Source of all values: a machine-learned model estimating the named method's output, not calculations or measurements. Some random noise has been added.

In the case of a complex of a selenium-for-antimony substitution and a tellurium-for-antimony substitution in gallium antimonide-I, the pair binding energy (neutral defects, energy cost of separating the pair) from ML-HSE is 0.3 eV.
ML-HSE puts the binding energy of the complex (> 0 is attractive) for neutral defects for a pair made of As substituting for F and Sb substituting for F in CaF₂ (Fm3̄m) at 3.1 eV.
For the E_b (isolated defects minus complex) for neutral defects for a Mn interstitial defect complexed with a Sc vacancy in C-type Sc2O3, the ML-HSE value is 8.31 eV.
[ML-HSE] The complex binding energy (isolated defects minus complex) for neutral pair from neutral constituents for Ba on Hf's site next to F on O's site in HfO2 (Pca21) is 5.6 eV.
Note on the (C_Ti–N_i) defect complex in rutile titanium dioxide (P42/mnm, No. 136): association energy (positive if bound) for neutral pair from neutral constituents with ML-HSE is 1.01 eV.
For a pair made of a Mn interstitial and a S interstitial in sinoite (N$_2$OSi$_2$), the binding energy of the complex (energy released on pairing) for neutral pair from neutral constituents at the ML-HSE level of theory is about 4.4 eV.
Within the ML-HSE approximation, the pairing energy for neutral pair from neutral constituents (> 0 is attractive) for a vacancy of O next to Si on Zn's site in InGaZnO4 (P2/m, an ordered alloy) takes the value about -0.2 eV.
[ML-HSE] The binding energy of the complex for neutral pair from neutral constituents (positive if bound) for the Sr_Zn–Sc_i complex in zinc-blende ZnSe (F-43m, cubic) is 1.0 eV.
For a system consisting of Bi on Te's site next to interstitial Cl in zinc-blende CdTe (F-43m), the ML-HSE pair binding energy (energy cost of separating the pair) for neutral pair from neutral constituents is about 0.7 eV.
What does ML-HSE give for the binding energy E$_b$ for neutral defects (positive if bound) of the Au$_{Hf}$–Ru$_{i}$ pair in monoclinic hafnium(IV) oxide (P2$_1$/c)? 4.78 eV.
Here the pairing energy for neutral defects (positive means attraction) for a defect pair of a vanadium interstitial and copper-site tin in Cu2O (Pn-3m) is given by ML-HSE as about 1.3 eV.
Question: For a C–As defect pair (C(O)–As(Ti)) in rutile titanium dioxide, what is the binding energy (positive if they attract) (between neutral defects) in ML-HSE? Answer: 1.57 eV.
In the ML-HSE description of Cd on W's site next to F on S's site in 2H-WS2 (P63/mmc), the binding energy of the complex for neutral defects (energy released on pairing) is 2.4 eV.
In the case of the nearest-neighbour configuration of the Au_W substitutional defect and an extra Cl atom on the monolayer in single-layer WS2, the neutral binding energy (referenced to the two isolated neutral defects, positive if pairing is favoured) from ML-HSE is 1.58 eV.
Note that the ML-HSE binding energy (positive = bound) for neutral pair from neutral constituents for a Cu–Mn defect pair (Cu_i–Mn_Hf) in tetragonal hafnium orthosilicate (HfSiO4) (I4_1/amd, #141) is 6.5 eV.
System: H on O's site next to interstitial Cr in ceria (CeO2) (Fm-3m); functional: ML-HSE; binding energy (positive if they attract) (between neutral defects): 1.67 eV.
What does ML-HSE give for the binding energy Eb (energy cost of separating the pair) for neutral defects of the B_i-Cl_i associate in aluminium nitride? 4.3 eV.
